Surrogate-model predictions

[ML-estimated HSE06] monoclinic ZrO2, Ge on the Zr site beside Cd in place of one Zr atom (remark: shallow levels aren't counted): thermodynamic -2/-4 level above the valence band = 4.06 eV
[ML-estimated HSE06] alpha-SnO, Mn_i-Na_i pair (remark: shallow levels aren't counted): ε(+3/+2) referenced to the valence band edge = 0.13 eV
[estimated HSE06] hexagonal La2O3, 1NN complex of substitutional In on the La site with Cd occupying one La site (remark: shallow levels aren't counted): ε(+1/0) referenced to the valence band edge = 0.73 eV
[ML-estimated HSE06] β-Ga2O3, interstitial Cu next to interstitial K (remark: shallow levels aren't counted): transition level above valence band (+2/0) = 3.69 eV
[estimated HSE06] bixbyite In2O3, nearest-neighbour configuration of Ge on the In sublattice and Sc on the In sublattice (remark: shallow levels aren't counted): transition level above valence band (+2/+1) = 0.24 eV
[surrogate HSE06] wurtzite ZnO in P63mc, Li_Zn-Sr_Zn pair (remark: shallow levels aren't counted): ε(0/-1) above the valence band maximum = 0.36 eV
[surrogate HSE06] rutile SnO2, Ga on Sn's site next to interstitial C (remark: shallow levels aren't counted): +3/+1 ionization level above the VBM = 2.3 eV
[ML-HSE06] fluorite CaF2, Mo_Ca-Y_Ca complex (remark: shallow levels aren't counted): transition level above valence band (+1/0) = 7.71 eV
[estimated HSE06] cubic BN, Zr substituting for B in the first coordination shell of the Al-on-B substitution (remark: shallow levels aren't counted): transition level above valence band (+1/0) = 4.47 eV
[surrogate HSE06] α-Al2O3, vacancy of Al next to interstitial Li (remark: shallow levels aren't counted): position of the +1/0 level above the VBM = 0.94 eV
[ML-predicted HSE06] Ge-I, oxygen replacing a germanium atom paired with a hydrogen interstitial (remark: shallow levels aren't counted): transition level above valence band (+1/-1) = 0.53 eV
[surrogate HSE06] α-quartz GeO2 in P3121, substitutional Te on the O site directly beside one P atom in place of a host O atom (remark: shallow levels aren't counted): position of the +2/+1 level above the VBM = 1.78 eV
[estimated HSE06] diamond, interstitial Li atom in the first coordination shell of one S atom in place of a host C atom (remark: shallow levels aren't counted): +3/+2 level, VBM-referenced = 0.65 eV
[ML-predicted HSE06] rock-salt MgO, vacant Mg site beside substitutional C on the O sublattice (remark: shallow levels aren't counted): position of the +4/+3 level above the VBM = 0.96 eV
[ML-HSE06] 4H-SiC in P63mc, interstitial Be as a nearest neighbour of substitutional Ti on the C site (remark: shallow levels aren't counted): E(+1/0) − E_VBM = 2.24 eV
[ML-estimated HSE06] β-Si3N4 in P63/m, first-neighbour pair formed by a single O interstitial and the Sc-on-Si substitution (remark: shallow levels aren't counted): 0/-1 level, VBM-referenced = 0.87 eV
[ML-predicted HSE06] wurtzite AlN, C on N's site next to interstitial Cl (remark: shallow levels aren't counted): +2/+1 level, VBM-referenced = 0.31 eV
[ML-estimated HSE06] anatase TiO2, Cu on Ti's site next to interstitial H (remark: shallow levels aren't counted): thermodynamic charge transition level (+2/+1) from the valence band = 0.55 eV
[ML-HSE06] HfO2 in Pca21, Li-on-Hf substitution as a nearest neighbour of Sr occupying one Hf site (remark: shallow levels aren't counted): transition level above valence band (-3/-5) = 2.38 eV
[ML-predicted HSE06] wurtzite GaN in P63mc, Hf replacing a Ga atom paired with Na on the Ga site (remark: shallow levels aren't counted): +1/0 level, VBM-referenced = 0.21 eV
[ML-predicted HSE06] zinc-blende CdTe in F-43m, C at a site normally held by Te paired with P occupying one Te site at nearest-neighbour distance (remark: shallow levels aren't counted): position of the -1/-3 level above the VBM = 0.83 eV
[ML-estimated HSE06] silicon, one N atom in an interstitial position as a nearest neighbour of a single Pt atom replacing Si (remark: shallow levels aren't counted): ε(+1/0) above the valence band maximum = 0.34 eV
[ML-HSE06] CuAu-I ordered InGaAs2 in P-4m2, Se at an As site next to a missing In atom, an ordered alloy (remark: shallow levels aren't counted): ε(-1/-2) above the valence band maximum = 0.5 eV
[ML-predicted HSE06] 2H-WSe2, nearest-neighbor pair of P substituting for Se and a Ca_W substitution (remark: shallow levels aren't counted): (-2/-3) level measured from the valence band maximum = 1.29 eV